Estimates for ideal, clean interfaces

With surrogate r2SCAN+rVV10, we obtain for pyrite-type palladium diantimonide (111) deposited on bcc tantalum(111) a work of separation of 4.25 J/m². Calculations on titanium disilicide (001) [Fddd] deposited on orthorhombic CaAg(010) with surrogate r2SCAN+rVV10 yield a work of separation of 1.56 J/m². Calculations on monoclinic zirconium tritelluride (10-1) deposited on orthorhombic dicalcium silicate (100) with surrogate r2SCAN+rVV10 (remark: this method failed a lab check: work of separation) yield a work of separation of 0.51 J/m². Calculations on rhombohedral Y6WO12(10-11) deposited on rhombohedral RbHoSe2(10-14) with surrogate r2SCAN+rVV10 yield a work of separation of 1.25 J/m². Calculations on caesium chloride-type ruthenium monosilicide (110) covered by silver(111) with surrogate r2SCAN+rVV10 (remark: this method has passed no lab check, and failed one on pairs that react) yield a work of separation of 2.26 J/m². With surrogate r2SCAN+rVV10, we obtain for tetragonal Nb5Te4(100) deposited on cubic ScNiSb(110) (remark: this method failed a lab check: work of separation) a work of separation of 1.27 J/m². With surrogate r2SCAN+rVV10, we obtain for F-43m AlSb(110) on R-3m BaGeF6(01-12) a work of separation of 0.45 J/m². Calculations on orthorhombic IrGe(011) deposited on cubic lanthanum nitride (100) with surrogate r2SCAN+rVV10 (remark: this method failed a lab check: work of separation) yield a work of separation of 2.05 J/m². Calculations on rhombohedral boron subphosphide (10-11) deposited on rhombohedral bismuth selenide (0001) with surrogate r2SCAN+rVV10 yield a work of separation of 1.04 J/m². With surrogate r2SCAN+rVV10, we obtain for Fm-3m Co2MnGa(110) on P21/c Pt5Se4(001) a work of separation of 2.19 J/m². With surrogate r2SCAN+rVV10, we obtain for W5Si3-type pentamolybdenum trisilicide (101) covered by aluminum(001) (remark: this method has passed no lab check, and failed one on pairs that react) a work of separation of 3.34 J/m². With surrogate r2SCAN+rVV10, we obtain for cubic Co2MnSi(110) deposited on rhombohedral barium titanate (11-20) (remark: this method failed a lab check: work of separation) a work of separation of 1.36 J/m². Calculations on Im-3 IrAs3(100) on P4mm BaTiO3(100) with surrogate r2SCAN+rVV10 yield a work of separation of 0.57 J/m². Calculations on Pm-3m TmAu(100) on I4/mmm TiAl3(101) with surrogate r2SCAN+rVV10 yield a work of separation of 3.11 J/m². Calculations on anti-ThCr2Si2-type La2BiO2(101) deposited on bcc niobium(100) with surrogate r2SCAN+rVV10 yield a work of separation of 2.32 J/m². Calculations on Fd-3m YRh2(100) on P6/mmm HfB2(11-20) with surrogate r2SCAN+rVV10 yield a work of separation of 4.4 J/m².